# Approximate values from a learned model for real and hypothetical materials

Rb₂GdYSe₄ (No. 164), missing Se atom (VSe) | ML-HSE06 (remark: further charges may be stable) | (0/+) level relative to the valence band maximum: 2.54 eV